Surrogate-model predictions

Task: estimate the surrogate r2SCAN+rVV10 result for the cubic SrTl(111)/rhombohedral MgTiO3(01-12) interface (remark: this method failed a lab check: work of separation).
Answer: ideal work of separation (W_sep) 1.07 J/m2

Q: What does surrogate r2SCAN+rVV10 give for P2/c YTaO4(001) on I41/amd TiO2(101)?
A: The ideal work of separation (W_sep) is 1.3 J/m2.